Compound & Symmetry & Functional & Vibrational free energy (100 K) [meV/atom] \\
\hline
Sc2GeSi & No. 11 & ML-r²SCAN & 39.2 \\